Estimated by a model fitted to DFT

rutile O$_2$Sn (space group P4$_2$/mnm), diffusion of interstitial platinum, q = 0 | ML-predicted HSE | migration barrier 0.8 eV
hcp Ru (space group P6$_3$/mmc), $\mathrm{V_{Ru}}$-mediated $\mathrm{As_{Ru}}$ diffusion | ML-estimated r²SCAN | migration barrier 1.94 eV